ML-HSE06 + spin-orbit coupling predicts that the interface of AlGaAs (12.5% Al) with Al0.8125Ga0.1875As0.8125P0.1875, (001) orientation, at the in-plane lattice constant of GaAs (remark: this method failed a lab check) has a conduction band offset ΔE_c (positive if lower in Al0.125Ga0.875As) of 0.02 eV. ML-r2SCAN with HSE06 band edges predicts that V(O) in Rb4GeO4 in P-1 (growth conditions giving the lowest defect formation energy) (remark: further charges may be stable) has a formation energy (E_F = E_g/2) of 0.27 eV.